Approximate values: calculated results with some random noise added.

Approximate r2SCAN+rVV10 with HSE06 band edges predicts the ΔE$_v$ (In$_2$O$_3$ relative to Si$_2$N$_2$O) for cubic In$_2$O$_3$(100) on top of orthorhombic Si$_2$N$_2$O(110) to be -1.40 eV.
If you need the ΔE$_v$ (XeF$_4$ relative to Pb$_2$ZrTiO$_6$) for P21/c XeF4(10-2) on I4mm Pb2ZrTiO6(100) [perovskite (110)], approximate r2SCAN+rVV10 with HSE06 band edges gives about -2.14 eV.
For cubic Lu$_2$Ti$_2$O$_7$(110) on top of α-ZnAl$_2$S$_4$(110), we find the approximate r2SCAN+rVV10 with HSE06 band edges ΔE$_v$ (Lu$_2$Ti$_2$O$_7$ relative to ZnAl$_2$S$_4$) to be -2.09 eV.
Method: approximate r2SCAN+rVV10 with HSE06 band edges; property: ΔE$_v$ (SiGe relative to ZnAl$_2$O$_4$); structure: cubic SiGe(110) on top of cubic ZnAl$_2$O$_4$(110); value: 3.84 eV.
